Surrogate-model predictions

crystal  symmetry  system  theory  result
wurtzite ZnO  -  first-neighbour pair formed by the Ni interstitial and a single Li interstitial  ML-predicted HSE06  pair binding energy at total charge +2 -0.41 eV
α-quartz GeO2  P3121  nearest-neighbor pair of an extra, interstitial Ni atom and a Sc_Ge substitution  surrogate HSE06  binding energy of the neutral pair 2.57 eV
Co  P63/mmc  La on Co moving with a neighbouring V_Co, hcp  surrogate r2SCAN  migration enthalpy 1.56 eV
Si3N4  P63/m  C migration by the interstitial mechanism, β-phase, charge 0  ML-predicted r2SCAN  activation energy for migration 1.12 eV